ML estimates for real and hypothetical materials.

We ran ML-DFT-r2SCAN on ZrFe6Al6 in Immm and found that its ωp is 3.11 eV.
When MnPtZn6 in P4/mmm is calculated with ML-DFT-r2SCAN, the bulk elastic modulus is 119 GPa.
When As_S in Al4(P2S6)3 in C2 is calculated with ML-r²SCAN+rVV10 with HSE06 band edges (remark: further charges may be stable), the trap level Et − Ev (0/+) is 1.07 eV.
When the Pd3P/GaN(000-1) metal-semiconductor junction is calculated with ML-DFT-r2SCAN, the areal energy density of the interface is 1.42 J/m².
We ran ML-r²SCAN+rVV10 with HSE06 band edges on rock salt-structured ScN(001) with a Cr(110) overlayer and found that its n-type SBH is -0.37 eV.
When Hf6GaSb in Pm-3 is calculated with ML-DFT (LDA), the bulk elastic modulus is 128 GPa.
When ScRh6SnB in P4/nmm is calculated with ML-DFT-r2SCAN, the modulus of elasticity in shear is 99 GPa.
We ran ML-r²SCAN+rVV10 on the (01-12) surface of YHfN in R-3m and found that its WF is 3.14 eV.